A fitted model's guesses for real and hypothetical materials (not calculations):

With ML-HSE06, we obtain for Cl$_3$Cs$_2$Cu$_2$I$_3$ (space group P6$_3$/m, No. 176) an electronic contribution to the dielectric constant of 4.4.